Estimates from a network trained on simulations for real and hypothetical materials.

Formula & Space group & Method & Predicted Eg [eV] \\
\hline
TiFeAsSe2 & Pm & ML-DFT-HSE06 & 0.0 \\
molybdenum diphosphide & C2/m & ML-DFT-HSE06 & 0.0 \\
Cs2CuYCl6 & Fm-3m & ML-DFT-HSE06 & 4.6 \\
K2SnBi6Se10S & P21 & ML-DFT-HSE06 & 1.3 \\
CuYSe2 & P-421m & ML-DFT-HSE06 & 1.9 \\
TlNaI4 & P21/c & ML-DD-r2SCANH with spin-orbit coupling & 2.5 \\
SeI4 & R3 & ML-DFT-HSE06 & 2.1 \\
PAsTeSe2 & P21/c & ML-GW (G0W0 from r2SCAN) & 1.9 \\
C19H14O3 & P-1 & ML-DFT-HSE06 & 3.2 \\
AuFeYP & P4/nmm & ML-DFT-HSE06 & 0.0 \\
In3Sc2YSe6 & Pc & ML-DFT-HSE06 & 0.9 \\
ordered In0.25Ga0.75P & I-42m & ML-DFT-HSE06 & 2.2 \\
Cu5Sb & Cmmm & ML-DFT-HSE06 & 0.0 \\
AlZn2Cu3 & P-3m1 & ML-DFT-HSE06 & 0.0 \\
Ti4IrAl & C2/m & ML-DFT-HSE06 & 0.0 \\
Rb2OsBr4Cl2 & I4/mmm & ML-DFT-HSE06 & 1.5 \\